Estimates from a network trained on simulations for possibly hypothetical materials (not simulated directly).

At the ML-r²SCAN and r²SCAN+rVV10 level, Na2GeAs2 (Ibam) shows an ε_inf of 7.86. At the ML-r2SCAN level, CaRu3Cu2 (P6/mmm) shows an E_form of 0.10 eV/atom.